These calculated values have been blurred a little, so none is exact

Compound & Case & Theory & Remark & Transition level above valence band (0/-1) [eV] \\
\hline
monoclinic HfO$_{2}$ & (Ca$_\text{Hf}$ + Ca$_\text{Hf}$) complex & approximate HSE06 & the host may rearrange around Ca_Hf–Ca_Hf(0); the host may rearrange around Ca_Hf–Ca_Hf(-1) & 0.79 \\